## R-3m SrNiF6(10-10) on Fd-3m Ge(100)
ML-r2SCAN+rVV10 results
remark: this method failed a lab check
interfacial work of separation: 1.98 J m-2

## Ta8Mn (No. 139)
ML-r2SCAN+rVV10, quasi-harmonic to first order results
mean linear thermal expansion coefficient at 300 K from r2SCAN: 6.4 ppm/K

## HgGeSiS4 (P21/m), As on Ge's site, in the growth that favours it most
ML-r2SCAN+rVV10 with HSE06 band edges results
remark: further charges may be stable
defect formation energy at mid-gap: 0.91 eV

## Na2S(111) [Fm-3m] on NiSi2(110) [Fm-3m]
ML-r2SCAN+rVV10 results
remark: this method failed a lab check
interfacial work of separation: 0.36 J m-2

## melt-quenched amorphous Al-Si-Y-O-N (cation ratio Al:Si:Y = 50:43:7, N/(N+O) = 0.17)
ML-HSE results
remark: a learned potential made the glass
estimated band gap including tail states: 4.64 eV

## SrHfO3 (No. 99), Cu(Sr) center
an ML model of the study of a defect (r2SCAN, against HSE06's band edges, with one trapped carrier's self-interaction removed) results
remark: further charges may be stable
defect formation energy at mid-gap under the most favorable growth conditions: 1.29 eV

## C17H14N2O3 (No. 14)
ML-HSE results
remark: without LO-TO splitting
maximum zone-center phonon frequency (no LO-TO splitting): 3240 1/cm

## Li22SiSnSb10 (P-1)
ML-r²SCAN results
high-frequency dielectric constant: 9.2

## ThMg27B56 (No. 175)
ML-r2SCAN, quasi-harmonic to first order results
mean linear thermal expansion coefficient at 300 K from r2SCAN: 8.1 ppm/K

## Ag0.5K0.5TaO3/CaHfO3 heterojunction (substrate: BaZrO3(001))
an ML model of a dielectric-dependent hybrid+SOC results
remark: this method failed a lab check
CBO (second layer − the first layer): 2.36 eV

## a-SiO2/(Ag,Th)O_x/a-HfO2 (Ag:Th = 50:50 in the interlayer)
ML-r²SCAN results
remark: a learned potential made the glass; this method failed a lab check; the HfO2 is largely crystalline
V_th shift: -0.761 V

## Pd2Cu10AuZn3Sb2 (I4/mmm), (112) surface
ML-r²SCAN results
specific surface energy: 1.11 J m-2

## ordered Zr0.75Ti0.25O2 (No. 2)
ML-r²SCAN results
remark: without LO-TO splitting
maximum zone-center phonon frequency (no LO-TO splitting): 780 1/cm

## ML ZrSe3/Ag(100) interface
ML-r2SCAN+rVV10 results
unrelaxed work of separation W_sep: 1.18 J m-2

## LaIr5/c-BN(110)
ML-r²SCAN results
interface energy: 3.12 J m-2

## melt-quenched amorphous Ga–Ge–Te (5 at.% Ga, 26 at.% Ge and 69 at.% Te)
ML-HSE results
remark: a learned potential made the glass
estimated band gap (tail states excluded): 1.24 eV